ML-r²SCAN predicts that NSb in No. 216 (at T = 300 K) has a lattice thermal conductivity κ_pure of isotopically pure material of 19.9 W/m·K. ML-r²SCAN predicts that the (103) surface of La2PaP4 in I-42d has a surface energy γ of 1.00 J/m2. ML-r²SCAN+rVV10 gives a neutral Cs vacancy in CsKZnSn in P21/m (Cs-rich) a defect formation enthalpy ΔH_f of 1.52 eV. ML-r²SCAN+rVV10 gives silicon yttrium lanthanum oxide glass (Y/(Si+Y+La) = 0.28, La/(Si+Y+La) = 0.16) (remark: a learned potential made the glass) an E_form of -3.38 eV atom⁻¹. ML-r²SCAN predicts that CaRh2Si2 in P4/nmm has a heat of formation of -0.96 eV atom⁻¹. ML-r²SCAN+rVV10 predicts that Pt(001) on NaCl(001) (rock salt structure) (remark: this method failed a lab check) has a work of separation of 0.58 J/m2. ML-r²SCAN+rVV10 and PBEsol+U gives Fr₂MnP₂Se₆ in No. 14 an optical dielectric constant of 5.59. ML-r²SCAN gives PtSn₂/BAs (001) an areal energy density of the interface of 0.73 J/m2.